- hafnium silicide HfSi [Cmcm]: ML-r²SCAN, quasi-harmonic to first order mean linear thermal expansion coefficient at room temperature from r2SCAN 7.3 10⁻⁶/K
- TiY/hafnium oxide: ML-r2SCAN (remark: a learned potential made the glass; this method failed a lab check) effective workfunction Φ_eff 3.30 eV
- Zr-Cu-Sn compound Zr3Cu4Sn4 [Immm], neutral Zr vacancy, zirconium chemical potential at its upper limit: ML-r2SCAN formation enthalpy 1.38 eV
- a-GeAlOxNy (Ge:Al = 81:19, O:N = 90:10): ML-r2SCAN (remark: a learned potential made the glass) E_form -2.10 eV per atom
- K2NaB2Br9 [Immm]: ML-r²SCAN+rVV10 effective mass of electrons 0.92 mₑ
- a-Si0.21As0.47Te0.05Se0.27: ML-r²SCAN+D3 (remark: a learned potential made the glass) E_form -0.07 eV per atom
- CrB-structured niobium monoboride (111)–yttrium(0001) interface: ML-r²SCAN+rVV10 (remark: this method failed a lab check) interfacial work of separation 3.35 J/m2
- Y3CSe2 [Immm]: ML-r²SCAN+rVV10 plasma energy ħω_p 3.76 eV